Estimated by a model fitted to DFT

Calculations on a film of CaO(100) on AgI(110) with ML-r2SCAN+rVV10 yield a work of separation of 0.3 J m⁻².